{"formula": "non-crystalline Ga18Ge29S53 (at.%)", "xc": "ML-r2SCAN+D3", "remark": "a learned potential made the glass", "ΔEf [eV atom⁻¹]": -0.4}
{"formula": "Rb2GeSe3", "sg": "C2/m, no. 12", "case": "300 K", "xc": "ML-r2SCAN+rVV10", "lattice thermal conductivity κl in the absence of isotopic disorder [W/m·K]": 0.5}
{"formula": "Sr2Co4Sb3As", "sg": "I4/mmm, no. 139", "xc": "ML-HSE06", "estimated Eg [eV]": 0.0}
{"formula": "ZnCoP2O7", "sg": "P-1, no. 2", "case": "300 K", "xc": "ML-r2SCAN+U", "lattice thermal conductivity κl in the absence of isotopic disorder [W/m·K]": 3.2}
{"formula": "NiRu2", "sg": "P1, no. 1", "case": "(10-1) facet", "xc": "ML-BEEF-vdW, on RPBE's structures", "CO adsorption energy (BEEF-vdW) [eV]": -1.9}
{"formula": "amorphous La52Ti48 oxide", "xc": "ML-r2SCAN+rVV10", "remark": "a learned potential made the glass", "energy of formation [eV atom⁻¹]": -3.6}
{"formula": "InGaO3(0001)/AlInN2(010) [wurtzite (10-10)] heterojunction", "xc": "ML-r2SCAN+rVV10 with HSE06 band edges", "Ev(InGaO3) - Ev(AlInN2) [eV]": -1.5}
{"formula": "barium manganese arsenide (BaMn2As2)", "sg": "Aem2, no. 39", "case": "(100) facet", "xc": "ML-r2SCAN", "surface energy per unit area [J/m2]": 0.9}
{"formula": "Sc5O4N2", "sg": "P-3m1, no. 164", "xc": "ML-r2SCAN", "ρ(300 K) [μΩ·cm]": 31}
{"formula": "NiF2(100)/MgSb2O6(100) heterojunction", "xc": "ML-r2SCAN+rVV10 with HSE06 band edges", "Ev(NiF2) - Ev(MgSb2O6) [eV]": 0.1}
{"formula": "LaRuIn4", "sg": "Cmcm, no. 63", "xc": "ML-r2SCAN", "formation enthalpy [eV atom⁻¹]": -0.4}
{"formula": "junction between GaPSb (Sb fraction 0.1875) and GaAs on a (110) GaSb substrate", "xc": "ML-HSE06 with spin–orbit coupling", "remark": "this method failed a lab check", "Ev(GaP0.8125Sb0.1875) - Ev(GaAs) [eV]": 0.0}
{"formula": "rhombohedral InSe(0001) grown on HfW2(110)", "xc": "ML-r2SCAN+rVV10", "remark": "this method failed a lab check", "work of separation per unit area [J/m2]": 2.5}
{"formula": "crystalline Ni3W gate electrode on amorphous HfO2, interfacial oxygen 4.5 nm⁻²", "xc": "ML-r2SCAN", "remark": "a learned potential made the glass; this method failed a lab check", "eWF [eV]": 4.8}
{"formula": "LiYHfTeS4", "sg": "C2, no. 5", "xc": "ML-r2SCAN+rVV10", "shear modulus of elasticity [GPa]": 24}
{"formula": "monolayer InSe on AuIn2(111)", "xc": "ML-r2SCAN+rVV10 with HSE06 band edges", "remark": "this method failed a lab check", "φBn [eV]": 0.2}
{"formula": "Nb2Fe2C3", "sg": "C2/m, no. 12", "case": "(101) facet", "xc": "ML-PBEsol", "WF [eV]": 4.2}
{"formula": "amorphous Ga9Ag5Se86", "xc": "ML-r2SCAN+rVV10", "remark": "a learned potential made the glass", "mass density (ρ) [g/cm^3]": 4.6}
{"formula": "rock salt-type TaC(110)/Rh(111) interface", "xc": "ML-r2SCAN+rVV10", "remark": "this method failed a lab check", "interface separation energy [J/m2]": 5.1}
{"formula": "non-crystalline SiO2–ZrO2–Ta2O5 (45.2 mol% SiO2, 41.8 mol% ZrO2, 13 mol% Ta2O5)", "xc": "ML-r2SCAN+rVV10", "remark": "a learned potential made the glass", "mass density (ρ) [g/cm^3]": 4.7}
{"formula": "PbHCO2", "sg": "Pnna, no. 52", "case": "V_O", "xc": "ML-DD-RSH-CAM", "remark": "further charges may be stable", "(0/-1) acceptor level above the valence band [eV]": 4.2}
{"formula": "Rh2PtSn4", "sg": "C2/m, no. 12", "xc": "ML-r2SCAN", "plasma energy [eV]": 4.8}
{"formula": "iron orthotantalate (FeTaO4)", "sg": "Cmcm, no. 63", "case": "(021) facet, from the bulk band edges", "xc": "ML-r2SCAN+U", "valence band maximum below the vacuum level [eV]": 7.9}
{"formula": "non-crystalline Al2O3–SiO2–HfO2 (60 mol% Al2O3, 27.2 mol% SiO2, 12.8 mol% HfO2)", "xc": "ML-r2SCAN+rVV10", "remark": "a learned potential made the glass", "energy of formation [eV atom⁻¹]": -3.2}